{"formula": "ThNiCu2", "sg": "R-3m", "xc": "ML-r2SCAN", "energy of the lowest plasmon mode [eV]": 13.2}